Calculated results with some random noise added

compound & case & functional & result \\
\hline
θ-Al2O3 & Si(i)^0 & approximate r2SCAN & migration barrier (along [0 1 0]) 0.2 eV \\
hexagonal La2O3 & nearest-neighbour configuration of one Si atom in place of a host La atom and the Hf_La substitutional defect & approximate HSE06 & pair binding energy (Hf_La(+1) + Si_La(+1) → Hf_La–Si_La(+2)) 0.01 eV \\